{"compound": "amorphous N52P25B17Y6 oxide", "method": "ML-r2SCAN", "remark": "a learned potential made the glass", "static relative permittivity": 6.88}
{"compound": "ScAlB2O6", "space_group": "R-3, no. 148", "system": "(11-23) face, from the bulk band edges", "method": "ML-r2SCAN", "ionization potential [eV]": 7.90}
{"compound": "Ni2MnGe2O7", "space_group": "P-421m", "method": "ML-r2SCAN+U", "remark": "without LO-TO splitting", "highest Γ-point phonon frequency [cm-1]": 837}
{"compound": "TlNi6Pr12", "space_group": "Im-3, no. 204", "system": "neutral praseodymium vacancy (V_Pr), Pr-rich chemical potentials", "method": "ML-r2SCAN", "ΔE_f [eV]": 1.61}
{"compound": "Co8Al15NaAs8", "space_group": "C2, no. 5", "method": "ML-r2SCAN+rVV10", "shear elastic modulus [GPa]": 61}
{"compound": "a-Si0.69C0.26H0.05 (ρ = 2.285 g/cm³)", "method": "ML-r2SCAN+rVV10", "remark": "a learned potential made the glass", "formation energy [eV per atom]": 0.28}
{"compound": "SnMnO4", "space_group": "P2/c, no. 13", "system": "(010) face", "method": "ML-r2SCAN", "ionization potential [eV]": 7.25}
{"compound": "a-Si0.68B0.17La0.15O0.79N0.7", "method": "ML-r2SCAN with HSE06's shift", "remark": "a learned potential made the glass; this method failed a lab check", "estimated optical band gap E_g from the Tauc plot [eV]": 4.86}
{"compound": "a-Y0.36La0.32Si0.32O1.21N0.3", "method": "an ML model of a learned potential", "specific mass [g/cm3]": 4.95}
{"compound": "C18H28Ti2O2", "space_group": "P-1", "method": "ML-r2SCAN+rVV10", "estimated VBM–CBM gap [eV]": 2.65}
{"compound": "Ba3P2Se8", "space_group": "P-3m1, no. 164", "method": "ML-r2SCAN and r2SCAN+rVV10", "ε_s": 12.0}
{"compound": "interface between pentaniobium trisilicide and SiGe(110)", "method": "ML-r2SCAN with HSE06 band edges", "remark": "this method failed a lab check", "n-SBH [eV]": 0.58}
{"compound": "Rh4Ca3Si4", "space_group": "I-43m, no. 217", "system": "Rh/Si site exchange, charge: 0", "method": "ML-r2SCAN", "energy required to interchange two atoms on nearby lattice sites [eV]": 2.56}
{"compound": "CdBa2Br6", "space_group": "P2_1/c, no. 14", "method": "ML-r2SCAN", "effective mass (holes) [m0]": 4.4}
{"compound": "Fe2RbAs6", "space_group": "P2/m, no. 10", "method": "ML-HSE06", "estimated VBM–CBM gap [eV]": 0.06}
{"compound": "Hg2LuCa", "space_group": "Fm-3m, no. 225", "system": "(111) face", "method": "ML-r2SCAN+rVV10", "work function φ [eV]": 3.12}